Machine-learning estimates, not calculations

ML-predicted r2SCAN+rVV10 gives LaSn₃(100)/Ti₂GaN(0001) a work of separation of 3.43 J/m².

ML-predicted r2SCAN+rVV10 gives ScS(100)/TaAs(103) a work of separation of 1.35 J/m².

ML-predicted r2SCAN+rVV10 gives Sn(100)/Ni₂Ge(101) a work of separation of 2.1 J/m².

ML-predicted r2SCAN+rVV10 predicts that hexagonal Co(101̄0)/Bi₂Al₄O₉(100) (remark: this method failed a lab check: work of separation) has a work of separation of 0.56 J/m².